Surrogate-model predictions

estimated r2SCAN+rVV10 predicts that I4/mcm Mo5Si3(100) on P4/mcc TaTe4(100) has a work of interfacial separation of 1.67 J m-2.